- Mn4Al3Si in P-1: ML-DFT (r2SCAN) bulk elastic modulus 98 GPa
- SiCaSrOx glass (Si:Ca:Sr = 45:32:23): ML-r²SCAN with HSE06's shift (remark: a learned potential made the glass; this method failed a lab check) predicted Tauc gap energy ET 5.99 eV